Machine-learning estimates, not calculations

formula & symmetry & case & theory & remark & result \\
\hline
ferroelectric orthorhombic HfO2 & - & W on Hf's site next to W on Hf's site & estimated HSE06 & shallow levels aren't counted & thermodynamic charge transition level (+3/+2) from the valence band 2.81 eV \\
InGaZnO4 & P2/m & complex of substitutional potassium on the zinc sublattice and silicon on the indium site, an ordered alloy & ML-HSE06 & shallow levels aren't counted & +2/+1 level relative to the VBM 0.4 eV \\
wurtzite AlN & P63mc & nearest-neighbour configuration of one Fe atom in place of a host Al atom and an empty Al lattice site & estimated HSE06 & shallow levels aren't counted & energy of the -2/-3 transition above the valence band top 2.89 eV \\
zircon-type HfSiO4 & - & Ni atom occupying a Si site beside Be replacing a Si atom & ML-estimated HSE06 & - & pair binding energy (Be_Si(+1) + Ni_Si(0) → Be_Si–Ni_Si(+1)) 1.16 eV \\
beta-Ga2O3 & C2/m & As_Ga-V_O pair & estimated HSE06 & - & binding energy in the neutral charge state 0.82 eV \\
rhombohedral LaAlO3 & - & B_Al-Sn_Al complex & surrogate HSE06 & - & complex binding energy, B_Al(0) + Sn_Al(0) → B_Al–Sn_Al(0) 0.27 eV \\
germanium & - & one Ag atom in place of a host Ge atom as a nearest neighbour of Al on the Ge sublattice & ML-predicted HSE06 & - & energy gain upon Ag_Ge(0) + Al_Ge(-1) → Ag_Ge–Al_Ge(-1) 0.46 eV \\
CaF2 & Fm-3m & interstitial Pd diffusion, fluorite-type, charge 0 & ML-estimated r2SCAN & - & energy barrier for diffusion (excluding formation) 0.78 eV \\
β-Si3N4 & - & 1NN complex of Zn on the Si sublattice with substitutional Fe on the Si site & estimated HSE06 & - & energy lowering upon pairing, Fe_Si(-1) + Zn_Si(-1) → Fe_Si–Zn_Si(-2) 0.18 eV \\
wurtzite BeO & - & nearest-neighbour pair of one Lu atom in place of a host Be atom and a single Li atom replacing Be & ML-HSE06 & - & binding energy (positive if they attract) (Li_Be(0) + Lu_Be(+1) → Li_Be–Lu_Be(+1)) 0.66 eV \\
SiO2 & P3221 & vacancy-assisted Br on O sites (with V_O) [-1], α-quartz & ML-estimated r2SCAN & - & migration barrier 4.85 eV \\
MgO & Fm-3m & diffusing P interstitials with charge +1, rock-salt & ML-estimated r2SCAN & - & migration enthalpy 1.31 eV \\
diamond & - & nearest-neighbour configuration of the P_C substitutional defect and the Li_i defect & ML-predicted HSE06 & - & defect-pair binding energy for P_C(0) + Li_i(0) → P_C–Li_i(0) 2.61 eV \\
4H-SiC & - & Be in place of one Si atom paired with Ni on the C site & estimated HSE06 & shallow levels aren't counted & (+1/0) level measured from the valence band maximum 0.6 eV \\
ZnSe & - & interstitial Br atoms [-1], zinc-blende & ML-predicted HSE06 & - & energy barrier for diffusion (excluding formation) 0.78 eV \\
h-BN & - & F on N's site next to F on N's site & ML-estimated HSE06 & - & charge-conserving binding energy for F_N(-1) + F_N(0) → F_N–F_N(-1) 1.8 eV \\